Calculated results with some random noise added

Calculations on Si on Hf's site next to Ti on Hf's site in polar orthorhombic HfO2 with approximate HSE06 (remark: the host may rearrange around Si_Hf–Ti_Hf(+2); the host may rearrange around Ti_Hf(+2)) yield a binding energy (positive if they attract) (Fermi level at the host's own trapped hole's level) of 0.33 eV.